Estimated by a model fitted to DFT

## HfO2 (space group Pca21), Zr on Hf's site next to interstitial Ni
surrogate HSE06 results
complex binding energy ((Zr_Hf-Ni_i)⁰ from Zr_Hf⁰ + Ni_i⁰, energy cost of separating the pair): 0.12 eV